Estimates from a network trained on simulations for real and hypothetical materials (not simulated directly)

According to ML-r²SCAN+rVV10, the (110) surface of ScPt3Ni in Pm-3m has a work function Φ of 4.65 eV.
According to ML-r²SCAN+rVV10, CuIn5S8 in C2 has a hole mass of 1.52 m_0.
According to ML-r²SCAN with HSE06 band edges, La on Ba's site in Ba3W2O9 in C2/c (in the growth that favours it most) (remark: further charges may be stable) has an energy of defect formation with the Fermi level at the gap centre of -0.96 eV.
At the ML-r²SCAN+rVV10 level, the B-terminated ScB2(0001) (aluminium diboride structure)–Co(0001) interface (remark: this method failed a lab check) shows a work of separation of 5.35 J/m2.
At the ML-r²SCAN+rVV10 level, the BeAl2O4(101) (olivine structure)–TiN(001) interface (remark: this method failed a lab check) shows a work of separation of 1.32 J/m2.
At the ML-r2SCAN meta-GGA level, In2ZnTiO6 in Fm-3m shows a low-frequency dielectric constant of 55.3.
At the ML-r2SCAN meta-GGA level, Be3Al2Si6O18 in P6/mcc (remark: without LO-TO splitting) shows a highest Γ-point phonon frequency of 1249 1/cm.
According to ML-r2SCAN meta-GGA, the (0001) surface of Pd5Si3 in P63/mcm has a work function Φ of 4.44 eV.
At the ML-r²SCAN and r²SCAN+rVV10 level, Sr3CaAg8S8 in P-3m1 shows a low-frequency dielectric constant of 14.4.
According to ML-r2SCAN meta-GGA, AsPAu2 in R-3m has an E_form of 0.11 eV atom⁻¹.
According to ML-DFT-LDA, Ge5Ti6 (101) in Ibam has a work function Φ of 4.29 eV.
At the ML-r2SCAN meta-GGA level, Cu6Ni3S16F3 in P21/m shows an estimated band-gap energy of 0.00 eV.